Ir [Fm-3m], dilute Si solute; ML-r2SCAN; solution energy E_sol (elemental solute reference): -0.43 eV
Fe₂SeO₄(0 1 1) [Fddd, No. 70]; ML-r2SCAN+U; ionization energy: 5.18 eV
Ca3InSn2 [P4/mmm]; ML-r2SCAN; ω_p: 5.61 eV
Pt(001)/X1 oxyorthosilicate-type La₂SiO₅(1̄01) stack; ML-r2SCAN+rVV10 with HSE06 band edges; n-type barrier height: 3.66 eV
HgCdTe₂(100) [zincblende (110)]/Ba₂NF(101̄4) junction; ML-r2SCAN+rVV10 with HSE06 band edges; valence-band offset (HgCdTe₂ minus Ba₂NF): -0.06 eV
junction between BaTiO₃ and LaScO₃ grown on PrScO₃(001); an ML model of a dielectric-dependent hybrid with spin–orbit coupling (remark: this method failed a lab check); conduction-band offset (LaScO₃ minus BaTiO₃): 2.74 eV
Ag(111)/rhenium trioxide-type ReO₃(110) stack; ML-r2SCAN+rVV10 (remark: this method failed a lab check); ideal work of separation: 0.69 J m-2
Ni₃C(011̄2)/AlSb(111)B interface; ML-r2SCAN+rVV10 with HSE06 band edges (remark: this method failed a lab check); n-type barrier height: 1.05 eV
BaZn₃Ga₃Co₃ [P4/nmm, No. 129]; ML-r2SCAN; modulus of rigidity (G): 34.5 GPa
ZrGeIn(0 4 1) [Cmcm, No. 63]; ML-r2SCAN; workfunction: 4.11 eV
Ge₃₂Sb₂₂Te₂₀Se₂₆ glass; ML-r2SCAN+rVV10 (remark: a learned potential made the glass); energy of formation from the elements: -0.02 eV per atom
Sn₂(PO₄)Cl [P1̄, No. 2]; ML-r2SCAN+rVV10; effective mass of electrons: 0.73 m_0
La₄Hf₁₃N₂₁ [Pmmm, No. 47]; ML-r2SCAN; predicted energy gap: 0.00 eV
AgBaInSe3 [I4/m]; ML-HSE06 with spin-orbit coupling where it matters, averaged at 300 K, over all directions; direction-averaged hole mass from HSE06: 0.75 m_0
LaN [Fm-3m], (100) surface; ML-RPBE; DFT (RPBE) adsorption energy for N*: 0.98 eV
Fr₂PtCl₆ [P6₃mc, No. 186]; ML-HSE06; predicted energy gap: 3.41 eV
Ta3Si [I-4], (001) surface; ML-r2SCAN; E_surf: 2.83 J m-2
La₂MgTe₄(1 0 0) [Fd3̄m, No. 227], from the bulk band edges; ML-r2SCAN+rVV10; ionization energy: 5.59 eV
Si₀.₉₂Al₀.₀₄Ti₀.₀₄O₁.₆₄₄N₀.₂₂₄ glass; ML-r2SCAN (remark: a learned potential made the glass); form. energy: -2.66 eV per atom
monolayer ZrS2 on HfSiS; ML-r2SCAN+rVV10 with HSE06 band edges (remark: this method failed a lab check); n-type barrier height: 0.26 eV
bilayer La2I5; ML-r2SCAN+rVV10 (remark: this method failed a lab check); W_sep: 0.222 J m-2
GaNb(PO₄)₂(SO₄) [Cc, No. 9]; ML-r2SCAN; effective mass of electrons: 4.6 m_0
Ti [P6₃/mmc, No. 194], single molybdenum impurity atom; ML-r2SCAN; solution energy E_sol (elemental solute reference): 0.59 eV
Cu, single chromium impurity atom; ML-r2SCAN; solution energy E_sol (elemental solute reference): 0.62 eV